Estimates from a network trained on simulations for known or invented materials (not simulated directly)

| Compound | Symmetry | Theory | Remark | Highest Γ-point phonon frequency [1/cm] |
|---|---|---|---|---|
| Cu3Na4Rb2Po4P3S8 | Cmcm | ML-DFT (r2SCAN) | without LO-TO splitting | 519 |
| AlInCu2S4 | I-42m | ML-DFT (r2SCAN) | without LO-TO splitting | 439 |
| Al5O12 | Pbcn | ML-r²SCAN+U | without LO-TO splitting | 1179 |
| TlScSrO4 | Pnma | ML-hybrid DFT (HSE06) | without LO-TO splitting | 629 |
| Ga2Bi2Cs2O7 | P-3m1 | ML-r²SCANh | without LO-TO splitting | 844 |
| LaOF (lanthanum oxyfluoride) | P4/nmm | ML-DFT (r2SCAN) | without LO-TO splitting | 466 |
| CrLi6S2O12 | Fdd2 | ML-DFT (r2SCAN) | without LO-TO splitting | 1187 |
| Rh2MgF9 | P321 | ML-DFT (r2SCAN) | without LO-TO splitting | 631 |